Machine-learning estimates, not calculations

Ca(111) on Li3PO4(110) (lithiophosphate structure); ML-estimated r2SCAN+rVV10 (remark: this method failed a lab check: a work of adhesion's change between two substrates); interface separation energy 0.5 J m⁻²
HoHg(100) on a CdF2(110) substrate; ML-estimated r2SCAN+rVV10 (remark: this method failed a lab check: work of separation); work of separation per unit area 3.6 J m⁻²
SiC2N4(110) on a MgSe2(110) substrate; ML-estimated r2SCAN+rVV10; work of separation per unit area 0.7 J m⁻²
TiAl(001) on a PtSi(011) substrate; ML-estimated r2SCAN+rVV10; work of separation per unit area 3.8 J m⁻²
TbTe(100) on a Ti8C5(01-12) substrate; ML-estimated r2SCAN+rVV10; work of separation per unit area 1.5 J m⁻²
Ti3AlN(110) on a Nb3Si(110) substrate; ML-estimated r2SCAN+rVV10; work of separation per unit area 4.3 J m⁻²
LaPt2(110) on a Mo3Ga(110) substrate; ML-estimated r2SCAN+rVV10; work of separation per unit area 3.9 J m⁻²
TiO(20-1) on a ThRh3(100) substrate; ML-estimated r2SCAN+rVV10; work of separation per unit area 4.7 J m⁻²
Pm-3m VTc(111) on Cmcm V2B3(010); ML-estimated r2SCAN+rVV10; work of separation per unit area 5.1 J m⁻²
Ce(111)–rutile-structured SiO2(100) interface; ML-estimated r2SCAN+rVV10 (remark: this method failed a lab check: a work of adhesion's change between two substrates); interface separation energy 1.3 J m⁻²
NdCd(100) on a Nb3Te(100) substrate; ML-estimated r2SCAN+rVV10; work of separation per unit area 3.2 J m⁻²
C2/c Cu6Sn5(100) on F-43m TiCoSb(110); ML-estimated r2SCAN+rVV10 (remark: this method failed a lab check: work of separation); work of separation per unit area 2.2 J m⁻²
CsCl(110) on a NaCl(100) substrate; ML-estimated r2SCAN+rVV10; work of separation per unit area 0.3 J m⁻²
YMg(100) on a Ru(10-11) substrate; ML-estimated r2SCAN+rVV10; work of separation per unit area 3.6 J m⁻²
Fm-3m Pd(110) on F-43m GaAs(111)A; ML-estimated r2SCAN+rVV10 (remark: this method failed a lab check: work of separation); work of separation per unit area 3.1 J m⁻²
B6As(0001) on an InP(110) substrate; ML-estimated r2SCAN+rVV10; work of separation per unit area 2 J m⁻²
monoclinic MoO2(100) on a Nb5Te4(110) substrate; ML-estimated r2SCAN+rVV10; work of separation per unit area 0.8 J m⁻²
TiO(20-1) on a fcc Co(100) substrate; ML-estimated r2SCAN+rVV10; work of separation per unit area 3.4 J m⁻²
ScNbO4(010) on a BaAgSb(10-10) substrate; ML-estimated r2SCAN+rVV10; work of separation per unit area 0.6 J m⁻²
MgCu2(111) on a MgBr2(0001) substrate; ML-estimated r2SCAN+rVV10 (remark: this method failed a lab check: work of separation); work of separation per unit area 0.3 J m⁻²
SrZnO2(001) on a ZrSiO4(100) substrate; ML-estimated r2SCAN+rVV10; work of separation per unit area 2.3 J m⁻²
Gd2BiO2(103) on a Zn2V2O7(110) substrate; ML-estimated r2SCAN+rVV10 (remark: this method failed a lab check: work of separation); work of separation per unit area 1.6 J m⁻²
Hf3Te2(001) on a V2GaC(0001) substrate; ML-estimated r2SCAN+rVV10; work of separation per unit area 2.1 J m⁻²
Hf2Ge(211) on an YGa2(11-20) substrate; ML-estimated r2SCAN+rVV10; work of separation per unit area 2.8 J m⁻²
PrOI(001) on a NiO(100) substrate; ML-estimated r2SCAN+rVV10; work of separation per unit area 0.4 J m⁻²
MgAu(100) on a RuO2(100) substrate; ML-estimated r2SCAN+rVV10; work of separation per unit area 2.8 J m⁻²
Ni3S2(10-11) on a LiAlGe(110) substrate; ML-estimated r2SCAN+rVV10 (remark: this method failed a lab check: work of separation); work of separation per unit area 1.3 J m⁻²